Output of a DFT surrogate (not simulated directly)

[ML-DFT (r2SCAN)] amorphous HfO2 with a Ni3Ca overlayer (remark: a learned potential made the glass): unrelaxed work of separation = 2.57 J/m²
[ML-DFT (r2SCAN)] LaTi on amorphous SiO2 (remark: a learned potential made the glass): unrelaxed work of separation = 2.60 J/m²
[ML-DFT (r2SCAN)] amorphous Al2O3 with an Y3Ru overlayer (remark: a learned potential made the glass): unrelaxed work of separation = 3.28 J/m²
[ML-DFT (r2SCAN)] amorphous ZrO2 with a crystalline HfTiN2 overlayer (remark: a learned potential made the glass): unrelaxed work of separation = 2.58 J/m²
[ML-DFT (r2SCAN)] BiW on amorphous HfSiO4 (remark: a learned potential made the glass): unrelaxed work of separation = 0.13 J/m²
[ML-DFT (r2SCAN)] amorphous Al2O3 with a SnTa overlayer (remark: a learned potential made the glass): unrelaxed work of separation = 0.40 J/m²
[ML-DFT (r2SCAN)] amorphous Al2O3 with a Hf3Mo overlayer, interfacial oxygen 7 nm⁻² (remark: a learned potential made the glass): unrelaxed work of separation = 2.65 J/m²
[ML-DFT (r2SCAN)] CaPd on amorphous ZrO2 (remark: a learned potential made the glass): unrelaxed work of separation = 2.53 J/m²
[ML-DFT (r2SCAN)] amorphous HfO2 with a ZrSr overlayer (remark: a learned potential made the glass): unrelaxed work of separation = 2.70 J/m²
[ML-DFT (r2SCAN)] CdPb on amorphous ZrO2 (remark: a learned potential made the glass): unrelaxed work of separation = 0.32 J/m²
[ML-DFT (r2SCAN)] amorphous HfO2 with a crystalline TcSb overlayer, interfacial oxygen 2 nm⁻² (remark: a learned potential made the glass): unrelaxed work of separation = 1.29 J/m²
[ML-DFT (r2SCAN)] amorphous ZrO2 with a crystalline PtN overlayer (remark: a learned potential made the glass): unrelaxed work of separation = 1.85 J/m²
[ML-DFT (r2SCAN)] amorphous HfO2 with a Be3Ru overlayer (remark: a learned potential made the glass): unrelaxed work of separation = 3.53 J/m²
[ML-DFT (r2SCAN)] amorphous ZrO2 with a MgPd overlayer (remark: a learned potential made the glass): unrelaxed work of separation = 1.87 J/m²
[ML-DFT (r2SCAN)] amorphous ZrO2 with a largely disordered LuW overlayer, interfacial oxygen 7 nm⁻² (remark: a learned potential made the glass): unrelaxed work of separation = 4.35 J/m²
[ML-DFT (r2SCAN)] Fe3Bi on amorphous Al2O3 (remark: a learned potential made the glass): unrelaxed work of separation = 0.17 J/m²
[ML-DFT (r2SCAN)] largely disordered Sc3Ir on amorphous HfO2 (remark: a learned potential made the glass): unrelaxed work of separation = 4.24 J/m²
[ML-DFT (r2SCAN)] amorphous Al2O3 with an IrMg overlayer (remark: a learned potential made the glass): unrelaxed work of separation = 2.08 J/m²
[ML-DFT (r2SCAN)] amorphous ZrO2 with an AuV overlayer (remark: a learned potential made the glass): unrelaxed work of separation = 2.04 J/m²
[ML-DFT (r2SCAN)] amorphous HfO2 with a Mo3Ir overlayer, interfacial oxygen 2 nm⁻² (remark: a learned potential made the glass): unrelaxed work of separation = 3.08 J/m²
[ML-DFT (r2SCAN)] crystalline Zr3MoC4 on amorphous ZrO2 (remark: a learned potential made the glass): unrelaxed work of separation = 2.07 J/m²
[ML-DFT (r2SCAN)] crystalline Ru3Al on amorphous Al2O3 (remark: a learned potential made the glass): unrelaxed work of separation = 1.62 J/m²
[ML-DFT (r2SCAN)] amorphous HfSiO4 with a NiPd overlayer, interfacial oxygen 4.5 nm⁻² (remark: a learned potential made the glass): unrelaxed work of separation = 1.34 J/m²
[ML-DFT (r2SCAN)] Pb3Co on amorphous HfO2 with 7 O/nm² between them (remark: a learned potential made the glass): unrelaxed work of separation = 2.30 J/m²
[ML-DFT (r2SCAN)] amorphous Al2O3 with a largely disordered CdSc overlayer, interfacial oxygen 7 nm⁻² (remark: a learned potential made the glass): unrelaxed work of separation = 3.34 J/m²
[ML-DFT (r2SCAN)] amorphous ZrO2 with a Ca3Ta overlayer (remark: a learned potential made the glass): unrelaxed work of separation = 3.48 J/m²
[ML-DFT (r2SCAN)] amorphous ZrO2 with a largely disordered Mg3Mo overlayer, interfacial oxygen 7 nm⁻² (remark: a learned potential made the glass): unrelaxed work of separation = 3.44 J/m²
[ML-DFT (r2SCAN)] amorphous ZrO2 with a crystalline ZrAlC2 overlayer (remark: a learned potential made the glass): unrelaxed work of separation = 3.53 J/m²
[ML-DFT (r2SCAN)] amorphous SiO2 with a largely disordered Ca overlayer (remark: a learned potential made the glass): unrelaxed work of separation = 3.53 J/m²
[ML-DFT (r2SCAN)] amorphous SiO2 with a CuSc overlayer (remark: a learned potential made the glass): unrelaxed work of separation = 2.90 J/m²
[ML-DFT (r2SCAN)] amorphous HfO2 with a crystalline AlIr overlayer (remark: a learned potential made the glass): unrelaxed work of separation = 2.81 J/m²
[ML-DFT (r2SCAN)] amorphous ZrO2 with a Hf3Cu overlayer (remark: a learned potential made the glass): unrelaxed work of separation = 4.21 J/m²